Surrogate-model predictions

At the ML-estimated HSE06 level, a Mn_i-N_i pair in monoclinic HfO2 (remark: shallow levels aren't counted) shows a (+6/+7) charge transition level above the VBM of 0.25 eV.